These notes report only estimates from a machine-learned model of what the named methods would give, not calculations or measurements. Some random noise has been added.

ML-predicted r²SCAN | one B atom in an interstitial position sitting between the lead film and the silicon(111) surface (remark: an idealized interface) | segregation energy (minimum dopant energy over interface sites minus its energy within the semiconductor) | -1.8 eV
Method: ML-predicted r²SCAN; property: interfacial segregation energy (energy at the preferred interface site, taking the semiconductor interior as zero); structure: an interstitial Fe atom at the silicon(100) face beneath a layer of NbCr2 (remark: an idealized interface); value: about -3.3 eV.
ML-predicted r²SCAN | the Ga-on-Ge substitution at the junction of Pt2Ga3 (relaxed from COD 7221119) and germanium(100) (remark: an idealized interface) | best-site segregation energy | about -0.55 eV
For substitutional Ga on the Si site at the Ti3Rh5 (relaxed from COD 1523696)/SiGe(100) interface (remark: an idealized interface), we find the ML-predicted r²SCAN segregation energy (minimum dopant energy over interface sites minus its energy within the semiconductor) to be -0.5 eV.
For the Zr interstitial at the interface of germanium(100) with an overlayer of thallium (remark: an idealized interface), the dopant segregation energy (positive if the dopant prefers the semiconductor interior to every interface site) expected from ML-predicted r²SCAN is about -1.4 eV.
Density functional theory with ML-predicted r²SCAN puts the segregation energy (final minus initial energy as the dopant leaves the semiconductor interior for the best interface site) for a single Na interstitial at an interface site in the diplatinum silicide/silicon(111) stack (remark: an idealized interface) at about -0.97 eV.
In the ML-predicted r²SCAN description of an interface between calcium and silicon(110) containing the Ti_i defect (remark: an idealized interface), the segregation energy (dopant energy at the best interface site minus that inside the semiconductor) is about -0.77 eV.
Estimated best-site segregation energy (interface minus semiconductor interior) for the Ti_i defect at the interface of palladium monogermanide (MnP type) on germanium(100) (remark: an idealized interface) (ML-predicted r²SCAN): about -2.2 eV.
The interface segregation energy (referenced to the dopant inside the semiconductor, negative if the best interface site attracts it) that ML-predicted r²SCAN assigns to an extra Zr atom between lattice sites where platinum monogermanide (MnP type) meets silicon(111) (remark: an idealized interface) is about -2.19 eV.
The ML-predicted r²SCAN prediction for the segregation energy (dopant energy at the best interface site minus that inside the semiconductor) of the pentaniobium trisilicide (relaxed from COD 1528784)/SiGe(100) interface with an extra Au atom between lattice sites (remark: an idealized interface) is -3.09 eV.
ML-predicted r²SCAN puts the solute segregation energy (energy with the dopant at its preferred interface site less that with it in the semiconductor) for an interface between AuCu and germanium(100) containing interstitial Sc (remark: an idealized interface) at about -2.4 eV.
We report the ML-predicted r²SCAN segregation energy (dopant energy at the best interface site minus that inside the semiconductor) for Bi occupying one Si site where Ni5Ga3 (relaxed from COD 1523251) meets silicon(111) (remark: an idealized interface) as -0.2 eV.
The value we adopt for the ML-predicted r²SCAN segregation energy (energy change on moving the dopant from inside the semiconductor to its most stable interface site) of one Pt atom in an interstitial position placed at the Nb3Ga2-on-silicon(110) interface (remark: an idealized interface) is -2.80 eV.
In ML-predicted r²SCAN, the bulk-to-interface segregation energy associated with the triiron silicide/silicon(111) interface with a single Cl interstitial (remark: an idealized interface) is -4.7 eV.
In this work, the bulk-to-interface transfer energy (dopant energy at the best interface site minus that in the semiconductor) for a single Ag interstitial at the interface of europium disilicide on germanium(110) (remark: an idealized interface) at the ML-predicted r²SCAN level is -2.3 eV.
For an extra Cu atom between lattice sites at the plane of contact between titanium and SiGe(110) (remark: an idealized interface), we find the ML-predicted r²SCAN best-site segregation energy (interface minus semiconductor interior) to be -1.7 eV.
In the case of F at an interstitial site in the interfacial region of lanthanum (fcc)/silicon(111) (remark: an idealized interface), the bulk-to-interface transfer energy (dopant energy at the best interface site minus that in the semiconductor) from ML-predicted r²SCAN is about -4.11 eV.
